ZnCaRu2O8 (P-3m1) was studied in ML-r²SCAN, where its modulus of rigidity (G) equals 17.9 GPa.